Output of a DFT surrogate for materials that may not exist.

Fe3Ir2 (space group I4/mmm), (411) surface; ML-r2SCAN; E_vac − EF 4.6 eV
monolayer PbI2 on Pb(111); ML-r2SCAN+rVV10 with HSE06 band edges (remark: this method failed a lab check); Schottky barrier Φn -0.3 eV